Q: What does ML-HSE06 with spin–orbit coupling give for InAs0.375P0.625/aluminum antimonide on GaAs(001) (remark: this method failed a lab check)?
A: The electron barrier from the first layer into the second is 0.33 eV.

Task: estimate the ML-RPBE result for the (102) surface of CoNiZr2 (space group P4/mmm).
Answer: adsorption energy of CH3 by RPBE 0.21 eV